junction between InxGa1−xAs (x = 0.625) and InxGa1−xP (x = 0.375), pseudomorphic on InP(001) by ML-HSE06 + SOC (remark: this method failed a lab check) -> conduction band offset Ec(In0.375Ga0.625P) − Ec(In0.625Ga0.375As) 0.58 eV
junction between CdxMg1−xTe (x = 0.375) and Cd0.6875Mg0.3125S0.1875Te0.8125, pseudomorphic on CdTe(110) by ML-HSE06 + SOC (remark: this method failed a lab check) -> conduction band offset Ec(Cd0.6875Mg0.3125S0.1875Te0.8125) − Ec(Cd0.375Mg0.625Te) -0.62 eV
junction between InP and In0.1875Al0.8125P0.25Sb0.75, pseudomorphic on GaAs(110) by ML-HSE06 + SOC (remark: this method failed a lab check) -> conduction band offset Ec(In0.1875Al0.8125P0.25Sb0.75) − Ec(InP) -0.01 eV
Zn0.125Cd0.1875Mg0.6875S/Hg0.125Mg0.875S on GaAs0.4375Sb0.5625(001) by ML-HSE06 + SOC (remark: this method failed a lab check) -> conduction band offset Ec(Hg0.125Mg0.875S) − Ec(Zn0.125Cd0.1875Mg0.6875S) -0.23 eV
junction between Hg0.0625Zn0.3125Mg0.625S and In0.5Al0.5As0.875P0.125, pseudomorphic on In0.8125Al0.1875P(001) by ML-HSE06 + SOC (remark: this method failed a lab check) -> conduction band offset Ec(In0.5Al0.5As0.875P0.125) − Ec(Hg0.0625Zn0.3125Mg0.625S) -0.06 eV
junction between AlAs1−xPx (x = 0.1875) and InxGa1−xP (x = 0.125), pseudomorphic on GaAs(110) by ML-HSE06 + SOC (remark: this method failed a lab check) -> conduction band offset Ec(In0.125Ga0.875P) − Ec(AlAs0.8125P0.1875) 0.13 eV
junction between In0.25Ga0.75As0.5625Sb0.4375 and InxAl1−xP (x = 0.0625), pseudomorphic on GaAs(001) by ML-HSE06 + SOC (remark: this method failed a lab check) -> conduction band offset Ec(In0.0625Al0.9375P) − Ec(In0.25Ga0.75As0.5625Sb0.4375) -0.23 eV
In0.1875Ga0.8125As0.5625P0.4375/In0.5Al0.5P on GaSb(001) by ML-HSE06 + SOC (remark: this method failed a lab check) -> conduction band offset Ec(In0.5Al0.5P) − Ec(In0.1875Ga0.8125As0.5625P0.4375) 0.44 eV